# Estimates from a network trained on simulations for possibly hypothetical materials

We ran ML-r2SCAN+D4 on TaSiS$_4$ (Pm) and found that its energy of formation is -0.9 eV per atom.